| formula | functional | remark | predicted E<sub>Tauc</sub> [eV] |
|---|---|---|---|
| amorphous Hf80Si20 oxynitride with 11% N | ML-r2SCAN with HSE06's shift | a learned potential made the glass; this method failed a lab check | 4.57 |
| Al<sub>0.69</sub>Zr<sub>0.17</sub>Pb<sub>0.14</sub>O<sub>0.922</sub>N<sub>0.395</sub> glass | ML-r2SCAN with HSE06's shift | a learned potential made the glass; this method failed a lab check | 3.66 |